compound; symmetry; method; cohesive energy with SOC [eV per atom]
BaCaAuMg; Amm2, orthorhombic; ML-r2SCAN; 2.80
LaCaIrGa; Amm2, orthorhombic; ML-r2SCAN; 4.42
YbCu4Al8; I4/mmm, tetragonal; ML-r2SCAN; 3.91
Sr6AsP2; Pnnm, orthorhombic; ML-r²SCAN+rVV10; 3.45
Cr2Ag4SnSb2Se9; Aea2, orthorhombic; ML-r²SCAN+rVV10; 3.23
HfRh4Sb12; Im-3, cubic; ML-r²SCAN+rVV10; 3.91
Mg3NiRh2Sn3; P-62m, hexagonal; ML-r2SCAN; 3.66
Ba2SrLi4Si2N6; P-3, trigonal; ML-r2SCAN; 4.41